formula; space group; case; theory; remark; result
Mn₄AuB₄; Immm, no. 71; -; ML-PBEsol; -; G 131 GPa
Sn₄SbTe₂S; P2/m, no. 10; -; ML-r²SCAN+rVV10; -; heat of formation -0.2 eV atom⁻¹
a-Y₀.₆Mg₀.₄O₀.₇₉N₀.₃₄/4H-SiC stack; -; -; ML-r²SCAN with hybrid band edges; "a learned potential made the glass; this method failed a lab check"; E_c(Y₀.₆Mg₀.₄O₀.₇₉N₀.₃₄) - E_c(4H-SiC) -0.4 eV
YAgS₂; C2/m, no. 12; (100) face; ML-r2SCAN; -; surface energy 0.4 J/m^2
I4/mmm In(001)/I4/m Ti₅Te₄(110); -; -; ML-r²SCAN+rVV10; this method failed a lab check; separation work 0.7 J/m^2
NaCrVCl₆; P3̄1c, no. 163; T = 300 K; ML-r²SCAN+U+rVV10; -; monoisotopic lattice thermal conductivity 2.1 W/m-K
Pnma TlAgTe(001) on R-3m Bi2Se3(0001), fit 2; -; -; ML-r²SCAN+rVV10; this method failed a lab check; separation work 0.3 J/m^2
SrZnO; Pmc2₁, no. 26; -; ML-r2SCAN; -; G 29 GPa
NaHSCl4·H2Cl; Cc; -; ML-r²SCAN+rVV10; -; estimated electronic band gap 2.7 eV
Co2Hf2NbN5; P21/m; -; ML-r2SCAN; -; bulk modulus B_0 222 GPa
Sr₇CaPd₂O₁₂; R32, no. 155; -; ML-r2SCAN; -; electron effective mass 4 m0
junction between Cd₀.₃₁₂₅Zn₀.₆₈₇₅Se and MgSe on InP(001); -; -; ML-HSE06 + SOC; this method failed a lab check; E_c(MgSe) - E_c(Zn₀.₆₈₇₅Cd₀.₃₁₂₅Se) 0.8 eV